Read every value below as a machine-learned estimate of what the stated method would give, not as a calculation or measurement. Some random noise has been added.

In the case of a single GeV defect in silicon with a single N interstitial attached (remark: all defects neutral), the interstitial-to-cluster binding energy from estimated HSE06 is 4.4 eV.
For interstitial Ag trapped by the P3V cluster in Ge, we find the estimated HSE06 trapping energy (energy released when the neutral cluster binds one more neutral interstitial) to be 3.74 eV.
For reference, the estimated HSE06 neutral binding energy (referenced to the two isolated neutral defects, positive if pairing is favoured) for one B atom in an interstitial position paired with one C atom in place of a host Si atom at nearest-neighbour distance in SiGe, ordered as zinc blende (the real alloy is random) is 2.44 eV.
This section concerns N occupying one Si site as a nearest neighbour of the Sc_Si substitutional defect in SiGe, whose association energy (energy released on pairing, with all species neutral) in estimated HSE06 is about 1.1 eV.
Method: estimated HSE06; property: defect-pair binding energy; structure: a defect pair in SiGe (F-43m) with Fe on the Si sublattice next to an interstitial N atom (remark: all defects neutral); value: 1.53 eV.
The estimated HSE06 neutral-state binding energy for the nearest-neighbour pair of an interstitial C atom and Br on the Si sublattice in SiGe is about 1.31 eV.
The predicted neutral-pair binding energy for the nearest-neighbour configuration of one Au atom in an interstitial position and an extra Mn atom between lattice sites in Ge (Fd-3m), using estimated HSE06, is about 1.1 eV.
Turning to substitutional Te and the Nb_i defect on neighbouring sites in Si (Fd-3m) (remark: all defects neutral), the estimated HSE06 pair binding energy amounts to about 0.6 eV.
With the estimated HSE06 functional, the binding energy (separated minus paired, all defects neutral) for a single Co atom replacing Si paired with a substitutional S atom at nearest-neighbour distance in silicon works out to 2.4 eV.
If estimated HSE06 is used for the complex formed when an extra F atom between lattice sites joins a single Sb3V defect in germanium, the resulting trap binding energy (last interstitial only, all species neutral, positive if trapped) is 2.13 eV.
For a system consisting of Si with a single N interstitial sitting right next to Nb substituting for Si, the estimated HSE06 defect-pair binding energy (all species neutral, positive for attraction) is 2.7 eV.
Estimated HSE06 pair dissociation energy (energy needed to split the neutral pair into isolated neutral defects) for the nearest-neighbour configuration of Ru substituting for Ge and an extra Zr atom between lattice sites in SiGe, ordered as zinc blende (the real alloy is random): 2.0 eV.
This section concerns the first-neighbour pair formed by one O atom in an interstitial position and S at an interstitial site in Si (Fd-3m), whose association energy (energy released on pairing, with all species neutral) in estimated HSE06 is 0.83 eV.
Based on estimated HSE06, the pairwise binding energy for a single Zr atom replacing Ge and the Mg_Si substitutional defect side by side in SiGe, ordered as zinc blende (the real alloy is random) (remark: all defects neutral) is estimated at about 1.5 eV.
The value we adopt for the estimated HSE06 pair stabilization energy (energy saved by combining two neutral defects into a neutral complex) of substitutional La on the Ge site and substitutional Si on neighbouring sites in Ge (Fd-3m) is 0.5 eV.
Result for the 1NN complex of Mg occupying one Ge site with the vanadium interstitial in Ge, estimated HSE06 level, neutral complex binding energy: 2.5 eV.
For Ge (Fd-3m) containing an extra Ag atom between lattice sites attached to a complex of one vacancy and one Ga on adjoining lattice sites, we find the estimated HSE06 interstitial binding energy (relative to the existing neutral cluster and a distant neutral interstitial, positive if bound) to be 3.5 eV.
